Source of all values: a machine-learned model estimating the named method's output, not calculations or measurements. Some random noise has been added.

We report the surrogate r2SCAN segregation energy (final minus initial energy as the dopant leaves the semiconductor interior for the best interface site) for a single F interstitial at the plane of contact between Al and SiGe(110) (remark: an idealized interface) as about -1.9 eV.
With the surrogate r2SCAN functional, the interface segregation energy (lowest-energy interface site minus semiconductor bulk site) for Ge substituting for Si sitting between the YS film and the Si(111) surface (remark: an idealized interface) works out to about -0.3 eV.
In the case of Bi substituting for Ge at the junction of amorphous PrYO3 and Ge(001) (remark: an idealized interface; a learned potential made the glass), the bulk-to-interface transfer energy (dopant energy at the best interface site minus that in the semiconductor) from surrogate r2SCAN is -2.2 eV.
According to surrogate r2SCAN, the best-site segregation energy (interface minus semiconductor interior) for one Co atom in an interstitial position at the interface of Si(111) with an overlayer of K (remark: an idealized interface) equals -1.1 eV.
Our surrogate r2SCAN estimate of the segregation energy (final minus initial energy as the dopant leaves the semiconductor interior for the best interface site) for a single Zr interstitial at the junction of Pt and Ge(001) (remark: an idealized interface) is -2.9 eV.
Property: interfacial dopant segregation energy; system: one Al atom in place of a host Si atom where Mo3Si meets Si(111) (remark: an idealized interface); surrogate r2SCAN value: about -1.32 eV.
Within surrogate r2SCAN, the dopant segregation energy (best interface site relative to the semiconductor interior, negative if the interface is preferred) for an interstitial F atom at the interface that Ge(001) forms with amorphous Ga2O3 (remark: an idealized interface; a learned potential made the glass) comes to -0.8 eV.
Note that the surrogate r2SCAN interfacial segregation energy (energy at the preferred interface site, taking the semiconductor interior as zero) for a single As atom replacing Ge at the HfSn/Ge(001) interface (remark: an idealized interface) is -1.6 eV.
According to surrogate r2SCAN, the segregation energy (minimum dopant energy over interface sites minus its energy within the semiconductor) for an interface between Hf5Ga3 and Si(001) containing a single Mo interstitial (remark: an idealized interface) equals -3.0 eV.
Q: What is the surrogate r2SCAN interfacial segregation energy (energy at the preferred interface site, taking the semiconductor interior as zero) for substitutional In on the Si site placed at the ScRh (relaxed from COD 2310892)-on-Si(001) interface (remark: an idealized interface)? A: -1.7 eV.
For the best-site segregation energy (interface minus semiconductor interior) of Si occupying one Ge site located at the Ge(001)/LaGe boundary (remark: an idealized interface), surrogate r2SCAN yields about 0.0 eV.
The surrogate r2SCAN number for the segregation energy (final minus initial energy as the dopant leaves the semiconductor interior for the best interface site) of interstitial S at the buried interface of ScGe-covered Ge(111) (remark: an idealized interface) is about -2.1 eV.
According to surrogate r2SCAN, the energy of segregation (dopant at the optimal interface site minus dopant in the semiconductor) for an interstitial Sc atom in the interfacial region of Y3Si5 (AlB2 type with ordered vacancies)/Ge(111) (remark: an idealized interface) equals -0.4 eV.
Here the interface segregation energy (referenced to the dopant inside the semiconductor, negative if the best interface site attracts it) for the Ca5Ge3/Si(110) heterointerface hosting the Zn_Si substitutional defect (remark: an idealized interface) is given by surrogate r2SCAN as -2.4 eV.
With surrogate r2SCAN, the segregation energy (negative when the best interface site is more stable than a site inside the semiconductor) for the C_i defect where Ag meets Si(110) (remark: an idealized interface) is -1.8 eV.
System: the Ni_i defect at the Si(110) face beneath a layer of Sr5Ge3 (remark: an idealized interface); functional: surrogate r2SCAN; segregation energy (negative when the best interface site is more stable than a site inside the semiconductor): -1.39 eV.
